Output of a DFT surrogate for known or invented materials:

formula	space group	system	method	remark	result
PtSnCO6	C2/c	C and Sn on each other's sites, charge: 0	ML-r2SCAN	-	total energy change on exchanging the positions of two nearby atoms 4.60 eV
ErBi on AlAs(001)	-	-	ML-r2SCAN with HSE06 band edges	this method failed a lab check; 4f levels left out	ΦBn 0.72 eV
tetragonal BaHg2O2Cl2	P4/mbm	-	ML-HSE06	-	electronic contribution to the dielectric constant 3.82
cubic VIn2Ir	F-43m	-	ML-r2SCAN	-	G-modulus 36.1 GPa